Q: What does ML-r2SCAN give for Si (001) contacted by MgY, with interfacial In?
A: The specific interfacial energy is -0.6 J/m^2.

Q: What does ML-r2SCAN give for CdZnTe2 (110) contacted by AuGa2?
A: The specific interfacial energy is 0.6 J/m^2.

Task: estimate the ML-r2SCAN result for ErAs on BP(001).
Answer: specific interfacial energy 1.4 J/m^2

Task: estimate the ML-r2SCAN result for Ge (110) contacted by WC.
Answer: specific interfacial energy 2.6 J/m^2

Task: estimate the ML-r2SCAN result for RuGa on Ge(001).
Answer: specific interfacial energy 0.7 J/m^2

Task: estimate the ML-r2SCAN result for ScPt on Cd2SeTe(110).
Answer: specific interfacial energy 0.0 J/m^2

Task: estimate the ML-r2SCAN result for LaH2 on Si(001), with segregated Ge.
Answer: specific interfacial energy 0.0 J/m^2

Q: What does ML-r2SCAN give for Si (110) contacted by CuS2?
A: The specific interfacial energy is -0.4 J/m^2.